# Estimates from a network trained on simulations

ML-r²SCAN and HSE06 run on Ca₂Au₃RuO₆ (calcium gold ruthenium oxide) (space group P1̄) finished: frequency of the most intense IR-active phonon = 525 cm^-1
ML-r²SCAN+U and HSE06 run on Y₂CoCrO₆ (yttrium cobalt chromium oxide) (space group P2₁/c) finished: frequency of the most intense IR-active phonon = 480 cm^-1
ML-r²SCAN+U run on ZnNiPt₂S₆ (zinc nickel platinum sulfide) (space group Cmmm) finished: frequency of the most intense IR-active phonon = 325 cm^-1
ML-r²SCAN and HSE06 run on LiNd2IO6 (space group P21/c) finished: frequency of the most intense IR-active phonon = 367 cm^-1
ML-r²SCAN run on CaAlBMo₂O₈ (space group P1̄) finished: frequency of the most intense IR-active phonon = 908 cm^-1
ML-r²SCAN+rVV10 and r²SCAN run on K₄ZnN₂ (potassium zinc nitride) (space group P2₁/c) finished: frequency of the most intense IR-active phonon = 649 cm^-1
ML-r²SCAN run on Ca₂Ga₂S₅ (calcium gallium sulfide) (space group Pbca) finished: frequency of the most intense IR-active phonon = 276 cm^-1
ML-r²SCAN run on Lu4Ti3O12 (space group P-1) finished: frequency of the most intense IR-active phonon = 411 cm^-1